crystal, space group, system, theory, remark, result
In3AlP4, P-43m, Fe on In's site, ML-HSE06 hybrid DFT, further charges may be stable, acceptor level (0/−) above Ev 0.8 eV
ScHfZnGa intermetallic, "P4mm, tetragonal", -, ML-r2SCAN meta-GGA, -, ΔEf -0.4 eV atom⁻¹
Mg(0001) on AlF3(11−20) (rhombohedral trifluoride structure), -, -, ML-r²SCAN+rVV10, this method failed a lab check, work of separation 0.4 J/m²
calcium cadmium bromide Ca2CdBr6, "C2/m, monoclinic", -, ML-r²SCAN+rVV10, -, hole eff. mass 1.8 m_e
VCuMnIr intermetallic, "F-43m, cubic", -, ML-r2SCAN meta-GGA, -, predicted energy band gap 0.0 eV
C4H12Cl4CrN, "Pma2, orthorhombic", -, ML-r²SCAN+rVV10, -, predicted energy band gap 2.8 eV
Au2AlSn2 intermetallic, "Cmc21, orthorhombic", -, ML-r2SCAN meta-GGA, -, ωp 5.0 eV
RuOI2 (2L), -, -, ML-r²SCAN+rVV10, this method failed a lab check, work of separation 0.29 J/m²
titanium iron sulfide Ti6FeS2, "P-62m, hexagonal", (11-21) slab, ML-r2SCAN meta-GGA, -, work function Φ 3.7 eV
amorphous Si0.55Ti0.29Mg0.16Ox, -, -, ML-r2SCAN meta-GGA, a learned potential made the glass, formation energy per atom -3.0 eV atom⁻¹
Li6GeO4(TeO4), I41/amd, "neutral Te vacancy, Te-rich", ML-r2SCAN meta-GGA, -, energy of formation 9.4 eV
W, -, dilute Bi solute, ML-r2SCAN meta-GGA, -, heat of solution ΔH_sol from the pure element 4.0 eV
La1 S6 Sb1 Ti1, "P21/c, monoclinic", -, ML-r2SCAN meta-GGA, -, ΔEf -1.2 eV atom⁻¹
amorphous Zr63Ge18Ba11Sc8 oxide, -, -, ML-r²SCAN+rVV10, a learned potential made the glass, material density 5.1 g/cm^3
Fm-3m Pt(111) on R-3m Ba2NF(0001), -, -, ML-r²SCAN+rVV10 with HSE06 band edges, this method failed a lab check, φBn 1.7 eV
Ba2 Fe2 O7 Si1, "P21, monoclinic", "(001) slab, from the bulk band edges", ML-HSE06 hybrid DFT, -, VBM depth below vacuum 6.4 eV